Machine-learning estimates, not calculations

Calculations on the first-neighbour pair formed by a single Zn atom replacing Ga and As at a site normally held by Ga in hexagonal GaN with estimated HSE06 (remark: shallow levels aren't counted) yield a transition level above valence band (+1/-1) of 2.96 eV.
With surrogate HSE06, we obtain for B on Hf's site next to Ta on Hf's site in monoclinic HfO2 in P21/c (remark: shallow levels aren't counted) a -2/-3 charge-state transition energy above the VBM of 5.41 eV.
With estimated HSE06, we obtain for the Ca_Al-Ta_Al pair in α-Al2O3 in R-3c (remark: shallow levels aren't counted) a transition level for +3/+2 relative to the VBM of 0.03 eV.